Properties predicted by machine learning for possibly hypothetical materials

crystal & symmetry & functional & plasma frequency [eV] \\
\hline
hexagonal V2Cr3Sb2O15 & P6322 & ML-r2SCAN meta-GGA & 0.40 \\
trigonal PtCu2Zn6 & P-3m1 & ML-r2SCAN meta-GGA & 7.61 \\
tetragonal Sr2Au2Sn & P4/mbm & ML-r2SCAN meta-GGA & 4.35 \\
orthorhombic Pt2Fe4CP3 & C222 & ML-r2SCAN meta-GGA & 1.74 \\
monoclinic Y3In3Ni3F2 & C2 & ML-r2SCAN meta-GGA & 2.49 \\
orthorhombic V2RhIr5 & Amm2 & ML-r2SCAN meta-GGA & 4.60 \\
Hf2TiInSi & P4/mmm & ML-r2SCAN meta-GGA & 2.62 \\
cubic Rb4PaNp3S12 & Im-3m & ML-r2SCAN+rVV10 & 1.02 \\
orthorhombic SrAu2ZnGe & Imm2 & ML-r2SCAN meta-GGA & 5.08 \\
tetragonal SrPdAuSb2 & I-4m2 & ML-r2SCAN meta-GGA & 4.18 \\
orthorhombic Ca2Hf & Pnma & ML-r2SCAN meta-GGA & 1.72 \\
tetragonal Mn5Si & P4/mmm & ML-r2SCAN meta-GGA & 3.55 \\
triclinic Rh3AuCu & P-1 & ML-r2SCAN meta-GGA & 3.67 \\
rhombohedral CaMgAu4Sn2 & R-3m & ML-r2SCAN meta-GGA & 5.48 \\
orthorhombic La2Pt3Al5 & Ibam & ML-r2SCAN meta-GGA & 2.73 \\
ScMgZrTi & P4mm & ML-r2SCAN meta-GGA & 2.55 \\
orthorhombic BaPd2Ag10 & Fmmm & ML-r2SCAN meta-GGA & 4.84 \\
orthorhombic Sr3Ni7N4 & Immm & ML-r2SCAN meta-GGA & 1.96 \\
monoclinic W2Rh3Al9 & C2/c & ML-r2SCAN meta-GGA & 2.04 \\
Ba3Rh4Mg7 & C2/m & ML-r2SCAN meta-GGA & 2.80 \\
tetragonal ordered La2Si1.5Ge1.5AgPt4 & P-4m2 & ML-r2SCAN meta-GGA & 4.02 \\
tetragonal VCo5Al4 & P4/mmm & ML-r2SCAN meta-GGA & 3.22 \\
rhombohedral LaAu8Sb3 & R3m & ML-r2SCAN meta-GGA & 2.14 \\
La4AlMoO & Cmcm & ML-r2SCAN meta-GGA & 2.33 \\
tetragonal Mg2Pt4PdSi3 & P-4m2 & ML-r2SCAN meta-GGA & 4.35 \\
monoclinic Lu2Fe3Re3Si5Ir & C2/m & ML-r2SCAN meta-GGA & 1.80 \\
MgZr2Pt2 & P4/mbm & ML-r2SCAN meta-GGA & 3.81 \\
Nb3Cr8Sn & R3m & ML-r2SCAN meta-GGA & 3.08 \\
monoclinic Ca8Tb2Zn & Cm & ML-r2SCAN meta-GGA & 1.49 \\
orthorhombic Sr2Ni2Ag & Immm & ML-r2SCAN meta-GGA & 3.54 \\
tetragonal Cu2VTe4 & P-42m & ML-r2SCAN+rVV10 & 1.94 \\
Sc3NiC4 & Immm & ML-r2SCAN meta-GGA & 2.67 \\